Q: What does ML-r²SCAN+rVV10 with HSE06 band edges give for the hexagonal TlInS2(0001)/cubic Si(100) interface?
A: The valence offset (film less substrate) is 0.0 eV.

Task: estimate the ML-r²SCAN+rVV10 with HSE06 band edges result for P-3m1 MgAl2C2(10-11) on P42/nmc ZrO2(001).
Answer: valence offset (film less substrate) 4.2 eV

Q: What does ML-r²SCAN+rVV10 with HSE06 band edges give for the tetragonal Cs2HgO2(110)/monoclinic Bi2Se3O10(100) interface?
A: The valence offset (film less substrate) is 2.1 eV.

Q: What does ML-r²SCAN+rVV10 with HSE06 band edges give for C2/c Ta2O5(100) on P63/mmc GaS(0001)?
A: The valence offset (film less substrate) is -2.6 eV.

Task: estimate the ML-r²SCAN+rVV10 with HSE06 band edges result for P-4m2 HgCdTe2(001) [zincblende (100)] on F-43m CuI(110).
Answer: valence offset (film less substrate) 0.0 eV

Task: estimate the ML-r²SCAN+rVV10 with HSE06 band edges result for the orthorhombic YCuS2(100)/TiSi2-type RuAl2(101) interface.
Answer: valence offset (film less substrate) -1.9 eV

Q: What does ML-r²SCAN+rVV10 with HSE06 band edges give for the rhombohedral RbLuS2(0001)/rhombohedral MgAl2Se4(0001) interface?
A: The valence offset (film less substrate) is 1.7 eV.

Q: What does ML-r²SCAN+rVV10 with HSE06 band edges give for the SiO2(100) [P4_12_12]/sulvanite-type Cu3VSe4(100) interface?
A: The valence offset (film less substrate) is -3.0 eV.